Estimates for ideal, clean interfaces

Formula & Method & Remark & Work of separation [J/m^2] \\
\hline
Cu(001) deposited on cubic perovskite-type KTaO3(110) & ML-estimated r²SCAN+rVV10 & this method failed a lab check: a work of adhesion's change between two substrates & 0.93 \\
Cmcm YGe3(010) on Fdd2 Y3Ge5(001) & ML-estimated r²SCAN+rVV10 & - & 2.02 \\